compound	space group	case	method	result
Y2InGa3CoNi8	Pc, monoclinic	-	ML-r2SCAN meta-GGA	imaginary part of the interband dielectric function at 0.75 eV 58
Y3Zn3Rh2In	P-62m, hexagonal	-	ML-r2SCAN meta-GGA	bulk modulus divided by modulus of rigidity 3.08
Ca6GeF8	Fm-3m, cubic	-	ML-GW (G0W0@r2SCAN)	predicted E_g^dir (with SOC) 3.63 eV
Mg2Ag3Si	Cmmm, orthorhombic	-	ML-r2SCAN meta-GGA	elastic stiffness C12 48 GPa
SnGe2Si	I-42d	-	ML-r2SCAN meta-GGA	largest squared electromechanical coupling factor for thickness-shear vibration 0.1 %
Ca3Pt2Ge4	P-62m	-	ML-r2SCAN meta-GGA	bulk resistivity times mean free path along the axis where the product is largest 34.1 ×10⁻¹⁶ Ω m²
lithium orthoniobate	P4, tetragonal	-	ML-r2SCAN+rVV10	mass density 4.00 g cm⁻³
VCoSi	Pnma, orthorhombic	neutral missing vanadium atom, V-rich regime	ML-r2SCAN meta-GGA	variation of the total magnetic moment 1.91 Bohr magnetons
Ba15Hf2Sc8Ga8Ag3	R-3m	-	ML-r2SCAN meta-GGA	VLT (10 nm film) 29.4 %
SrNiF4	P21/c, monoclinic	-	ML-r2SCAN+U shifted to the HSE06 gap	589 nm refractive index 1.52
Ca2CrGa10Ni4Pt4	Cmme, orthorhombic	-	ML-r2SCAN meta-GGA	transverse contraction ratio 0.319
Cs2BaI4	C2/m, monoclinic	-	ML-r2SCAN+rVV10 shifted to the HSE06 gap	direct absorption onset at α = 10 μm⁻¹ 5.14 eV
LiBiSe2	P41212, tetragonal	missing lithium atom	ML-r2SCAN+rVV10, against HSE06's band edges	depth ΔE of the deepest defect level from the closer of E_c and E_v 0.275 eV
Rb2Pb2US6	C2/m	-	ML-r2SCAN + SOC	conduction-band spin splitting Δ_c 0.0 meV
Sr2La4Tm3V6In3	Fmmm, orthorhombic	-	ML-r2SCAN meta-GGA	reflectivity for light of wavelength 450 nm 52.7 %
BaLaGaZnO6	P1, triclinic	temperature: 300 K	ML-r2SCAN+U	median phonon lifetime (heat-carrying modes) 6.6 ps
ScCo2Bi2	I4/mmm, tetragonal	-	ML-r2SCAN meta-GGA	Debye temperature (Θ_D) 182 K
LaZnRuSi2	I-4m2, tetragonal	-	ML-r2SCAN meta-GGA	elastic stiffness C66 64.4 GPa
BaO2H2(001) [P21/c]/copper gallium diselenide (110) [I-42d]	-	-	ML-r2SCAN+rVV10	shortest interfacial contact distance 1.83 Å
FeTa3(VO4)6	R3	-	ML-r2SCAN+U and HSE06	IR intensity of the most intense mode 13139 km/mol
Hf4V9Zn12Ni2	P21, monoclinic	-	ML-r2SCAN meta-GGA	mass density 8.76 g cm⁻³
KBi(SO4)2	R-3, rhombohedral	-	ML-r2SCAN shifted to the HSE06 gap + SOC	reciprocal dispersive power 29.7
Li4ON2	Imm2, orthorhombic	-	ML-r2SCAN meta-GGA	mass density 1.86 g cm⁻³
Sc2ZrInN	P4/mmm, tetragonal	-	ML-r2SCAN meta-GGA	⟨ε_2^inter⟩ (800–2500 nm) 8.5
Zr2Sc3Zn2Ir3	Pmmm, orthorhombic	-	ML-r2SCAN meta-GGA	magnetic moment per atom 0.000 μB per atom
RuSbO4	Pc, monoclinic	-	ML-r2SCAN + SOC	conduction-band spin splitting Δ_c 3.4 meV
RaSnS	P4/nmm, tetragonal	-	ML-r2SCAN meta-GGA	reflectance at the dip 22.4 %
NaCd2Si3NO7	Pmma, orthorhombic	-	ML-HSE06 hybrid DFT	refractive index (RI) 1.70
La3AgSiO7	P63, hexagonal	-	ML-HSE06 hybrid DFT	optical polarizability 22.0 Å³ per formula unit
LaZnGa2Sb	I-4m2, tetragonal	-	ML-r2SCAN meta-GGA	reflectivity for light of wavelength 550 nm 59.5 %
Ge30H36S4	P-1, triclinic	-	ML-r2SCAN+rVV10 shifted to the HSE06 gap	maximum theoretical PV efficiency for a 0.5-micrometer-thick absorber (direct absorption only) 11.0 %
Ge8WMo15O64	Cm, monoclinic	-	ML-rev-vdW-DF2	magnetic moment per atom 0.000 μB per atom